Neural-network predictions for materials that may not exist (not simulated directly):

ML-r²SCAN predicts that amorphous Al2O3 with a Nb3Pt overlayer, interfacial oxygen 2 nm⁻² (remark: a learned potential made the glass; this method failed a lab check) has an effective workfunction Φ_eff of 4.10 eV.
an ML model of the study of a defect (r2SCAN, against HSE06's band edges) gives substitutional Ti on the W site in orthorhombic WO3 in No. 57 (remark: further charges may be stable) a defect formation enthalpy at mid-gap EF under the growth conditions most favourable to the defect of 2.41 eV.
ML-HSE predicts that monoclinic Zn2AsPO7 in No. 8 has an optical dielectric constant of 3.08.
ML-PBE0 gives monoclinic Ra4TeOsPdO13 in No. 6 (remark: without LO-TO splitting) a top zone-centre optical mode of 826 cm-1.
ML-r²SCAN gives the (103) surface of Ta2ReC2 in I4/mmm a WF of 4.10 eV.
ML-r²SCAN gives the (0 1 1) orthorhombic MoGaAl4 surface in No. 20 a surface energy γ of 1.56 J/m².
ML-r2SCANh gives monoclinic Ca2Ge2As3P in No. 5 (remark: without LO-TO splitting) a top zone-centre optical mode of 362 cm-1.
ML-r2SCAN+rVV10 predicts that ilmenite-type CaSnO3(0001) on top of ZnTe(100) (remark: this method failed a lab check) has an ideal work of separation (W_sep) of 0.83 J/m².
ML-HSE predicts that amorphous Sb63Y26Sc11 oxide (remark: a learned potential made the glass) has a predicted energy gap including band tails of 3.99 eV.
ML-RPBE predicts that the (011) surface of Ca6PdIn5 in Immm has a ΔE_CO* (RPBE) of -0.77 eV.
ML-r2SCAN+rVV10 gives 1L-MoS2 contacted by Ta(110) a rigid work of separation of 2.43 J/m².
ML-r2SCAN+rVV10 predicts that Cu(111)/SnO2(110) (remark: this method failed a lab check) has a separation work of 1.61 J/m².
ML-r²SCAN predicts that orthorhombic Y8Zn12Si15S5 in No. 72 has a predicted band gap of 0.00 eV.
ML-HSE predicts that substitutional Sn on the Bi site in orthorhombic BiPS4 in No. 73 (remark: further charges may be stable) has an ε(+/0) − Ev of 1.17 eV.
ML-r²SCAN predicts that the (1 3 1) orthorhombic Sc9NbIn3Pt12 surface in No. 65 has a WF of 3.88 eV.
ML-r²SCAN gives orthorhombic Be3Re12SiNiAu3 in No. 62 a predicted band gap of 0.00 eV.
ML-r²SCAN predicts that a neutral vacant As site in orthorhombic Sr3AsN in No. 62 (As-rich regime) has a formation energy E_f of 4.10 eV.
ML-r²SCAN predicts that tetragonal Y2RhPd3Ga4 in No. 115 has a predicted band gap of 0.00 eV.
ML-r2SCAN+rVV10 predicts that monoclinic Co3(C2O4)(SeO3)2 in No. 12 has an effective mass of electrons of 5.4 mₑ.
ML-r²SCAN predicts that rhombohedral MgHfSe3 in No. 148 has an effective mass of electrons of 0.94 mₑ.
ML-r2SCAN+U+rVV10 gives the (2-1-12) trigonal CuMn2O6 surface in No. 162 a surface energy γ of 1.05 J/m².
ML-r²SCAN gives tetragonal CaMgZn2O4 in No. 121 a shear modulus of 27.0 GPa.
ML-r²SCAN predicts that In3Ga11 in Immm has a predicted band gap of 0.00 eV.
ML-r²SCAN predicts that OsBeGe in Cmce has an effective mass of electrons of 0.74 mₑ.